Estimates for ideal, clean interfaces

According to ML-estimated r²SCAN+rVV10, GdFeO3-type SrRuO₃(010) on tetragonal Cu₂CdGeSe₄(001) (remark: this method failed a lab check: work of separation) has an ideal work of separation (W_sep) of 1.2 J m-2.